Output of a DFT surrogate for real and hypothetical materials (not first-principles results)

## Cs3SbAs2N6 in P2_1/c
ML-HSE06 results
predicted band gap: 3.01 eV

## C10H14O4Pd in P-4b2
ML-HSE06 results
predicted band gap: 4.17 eV